Values estimated by a neural network for materials that may not exist:

We ran ML-r²SCAN on MgRuIrAl [F-43m] and found that its absorption of a small sphere in water (400 to 700 nm) is 26.8 μm²/μm³.

We ran ML-r2SCAN+rVV10 on LiAuSe4 [C2/m] and found that its absorption of a small sphere in water (400 to 700 nm) is 16.5 μm²/μm³.